Compound & Space group & Case & Theory & Antisite pair formation energy (nearby sites) [eV] \\
\hline
CaWCu$_2$ & P6$_3$/mmc & (Cu_W + W_Cu) defect complex, charge: 0 & ML-r2SCAN meta-GGA & 1.3 \\
Ir$_5$ZnSn$_2$B$_2$ & P4/mbm & (Sn_Zn + Zn_Sn) defect complex, charge: 0 & ML-r2SCAN meta-GGA & 0.5 \\